Estimates for ideal, clean interfaces

L12 trinickel silicide (110)/tetragonal calcium hydride chloride (001) stack; surrogate r2SCAN+rVV10 (remark: this method failed a lab check: work of separation); work of separation: 0.7 J/m²
C2/m Ni3Sn4(100) on P4/mbm Hf3Si2(111); surrogate r2SCAN+rVV10; work of separation: 3.3 J/m²
P4/mmm NbIr(110) on Pnma HfSi(001); surrogate r2SCAN+rVV10; work of separation: 4 J/m²
cubic PdCu3 (100)/cubic ScNiSb (100) stack; surrogate r2SCAN+rVV10 (remark: this method failed a lab check: work of separation); work of separation: 2.8 J/m²
Pm-3m Sc3InN(110) on Cmcm BaPdS2(110); surrogate r2SCAN+rVV10 (remark: this method failed a lab check: work of separation); work of separation: 2.3 J/m²
tetragonal Mn2Au (110)/1T-PtTe2 (0001) stack; surrogate r2SCAN+rVV10; work of separation: 1.2 J/m²
cubic iron rhodium (110)/tetragonal iron platinum (101) stack; surrogate r2SCAN+rVV10; work of separation: 4.3 J/m²
antifluorite potassium telluride (110)/monoclinic magnesium metavanadate (001) stack; surrogate r2SCAN+rVV10; work of separation: 0.5 J/m²
D03 LaMg3 (100)/CsCl-type NdCd (100) stack; surrogate r2SCAN+rVV10; work of separation: 2.3 J/m²
cubic aluminum arsenide (111)A/hexagonal praseodymium bromide (10-10) stack; surrogate r2SCAN+rVV10; work of separation: 0.3 J/m²
orthorhombic osmium diphosphide (101)/tetragonal barium titanate (100) stack; surrogate r2SCAN+rVV10; work of separation: 1.7 J/m²
cubic MgAg (100)/orthorhombic Ru2Si (001) stack; surrogate r2SCAN+rVV10; work of separation: 2.6 J/m²
Pnnm RuP2(010) on Fm-3m YN(100); surrogate r2SCAN+rVV10; work of separation: 1 J/m²
P63/mmc TaS2(0001) on I4/mcm CuAl2(101); surrogate r2SCAN+rVV10; work of separation: 1.3 J/m²
Fm-3m Rb2Te(110) on Fm-3m CdO(100); surrogate r2SCAN+rVV10; work of separation: 0.4 J/m²
tin (100) on a rutile-type magnesium fluoride (110) substrate; surrogate r2SCAN+rVV10 (remark: this method failed a lab check: a work of adhesion's change between two substrates); work of separation: 0.3 J/m²
fcc aluminum (110)/C15 NdPt2 (110) stack; surrogate r2SCAN+rVV10; work of separation: 3.8 J/m²
cubic Ca3SnO (110)/cubic cadmium telluride (110) stack; surrogate r2SCAN+rVV10; work of separation: 1.4 J/m²
rock-salt terbium arsenide (100)/tetragonal hafnium dihydride (101) stack; surrogate r2SCAN+rVV10; work of separation: 1.5 J/m²
P63/mmc Nb2GaC(0001) on F-43m InP(111)A; surrogate r2SCAN+rVV10 (remark: this method failed a lab check: work of separation); work of separation: 3.1 J/m²
rhombohedral nickel carbide (10-14)/tetragonal potassium tetrachloroplatinate (001) stack; surrogate r2SCAN+rVV10 (remark: this method failed a lab check: work of separation); work of separation: 0.6 J/m²
tetragonal copper dialuminide (101)/hexagonal strontium (0001) stack; surrogate r2SCAN+rVV10; work of separation: 1.8 J/m²
antiperovskite Na3OCl (110)/cubic lead telluride (100) stack; surrogate r2SCAN+rVV10; work of separation: 0.5 J/m²
tetragonal NbPd3 (001)/δ-ZnCl2 (100) stack; surrogate r2SCAN+rVV10 (remark: this method failed a lab check: work of separation); work of separation: 1.5 J/m²
hexagonal dysprosium (10-10)/delafossite PtCoO2 (01-12) stack; surrogate r2SCAN+rVV10; work of separation: 4 J/m²
Pt3Sn (111) on a tugarinovite-type molybdenum dioxide (100) substrate; surrogate r2SCAN+rVV10 (remark: this method has passed no lab check, and failed one on pairs that react); work of separation: 1.7 J/m²
cubic YPt3 (111)/rhombohedral trinickel diselenide (10-11) stack; surrogate r2SCAN+rVV10; work of separation: 1.9 J/m²
P21/m Pt6Si5(001) on Cmcm CaAg(111); surrogate r2SCAN+rVV10; work of separation: 2.4 J/m²
I4/mcm BaTe2(112) on P4/mmm K2PdCl4(201); surrogate r2SCAN+rVV10; work of separation: 0.3 J/m²
cubic aluminum arsenide (100)/orthorhombic lanthanum indate (100) stack; surrogate r2SCAN+rVV10; work of separation: 1.6 J/m²
lead (001) on a scheelite-type calcium molybdate (001) substrate; surrogate r2SCAN+rVV10 (remark: this method failed a lab check: a work of adhesion's change between two substrates); work of separation: 0.4 J/m²
hexagonal nickel antimonide (10-11)/rhombohedral Ba2BiSbO6 (01-12) stack; surrogate r2SCAN+rVV10 (remark: this method failed a lab check: work of separation); work of separation: 1.1 J/m²